Machine-learning estimates, not calculations

Within ML-predicted r²SCAN+rVV10, ScAl3 (110) grown on Zn2SnO4 (001) [spinel (100)] (remark: this method failed a lab check: work of separation) is found to have a work of separation of 2.53 J/m².

Pt3Si (110) grown on RuB2 (001) was studied in ML-predicted r²SCAN+rVV10, where its work of separation equals 4.85 J/m².

Cu2ZnSnS4 (100) grown on ZrS3 (001) was studied in ML-predicted r²SCAN+rVV10, where its work of separation equals 0.17 J/m².

Within ML-predicted r²SCAN+rVV10, RbH (110) grown on SrP (10-10) is found to have a work of separation of 0.85 J/m².

Within ML-predicted r²SCAN+rVV10, the Be (0001)/WSi2 (101) (molybdenum disilicide type) interface (remark: this method has passed no lab check, and failed one on pairs that react) is found to have a work of separation of 2.84 J/m².

PtCoO2 (01-12) grown on TaB2 (10-11) was studied in ML-predicted r²SCAN+rVV10, where its work of separation equals 2.32 J/m².

Within ML-predicted r²SCAN+rVV10, the Mo (110)/WC-terminated W2C (110) (ζ-Fe2N type) interface (remark: this method has passed no lab check, and failed one on pairs that react) is found to have a work of separation of 5.2 J/m².

Pnnm FeP2(001) on P63/mmc LiNbO2(0001) was studied in ML-predicted r²SCAN+rVV10, where its work of separation equals 1.24 J/m².

Na (100) grown on AlN (10-10) was studied in ML-predicted r²SCAN+rVV10 (remark: this method failed a lab check: work of separation), where its work of separation equals 0.98 J/m².

P4/mmm NbRu(111) on P2/c GdTaO4(001) was studied in ML-predicted r²SCAN+rVV10 (remark: this method failed a lab check: work of separation), where its work of separation equals 2.27 J/m².

Ti (0001) grown on RbHoS2 (0001) was studied in ML-predicted r²SCAN+rVV10 (remark: this method failed a lab check: work of separation), where its work of separation equals 0.36 J/m².

Within ML-predicted r²SCAN+rVV10, R-3m Bi(01-12) on C2/m Pt3Si(11-1) is found to have a work of separation of 1.94 J/m².

Within ML-predicted r²SCAN+rVV10, Ag (111) grown on TaN (10-11) [P-6m2] is found to have a work of separation of 2.87 J/m².

Within ML-predicted r²SCAN+rVV10, Pm-3m NiAl(110) on P63/mcm Hf5Al3N(0001) is found to have a work of separation of 3.25 J/m².

P4132 Ta3Al2C(110) on I-42d CuInSe2(110) was studied in ML-predicted r²SCAN+rVV10 (remark: this method failed a lab check: work of separation), where its work of separation equals 2.22 J/m².

C2/c Pd5B2(100) on I4/mcm Ta5Si3(110) was studied in ML-predicted r²SCAN+rVV10, where its work of separation equals 4.21 J/m².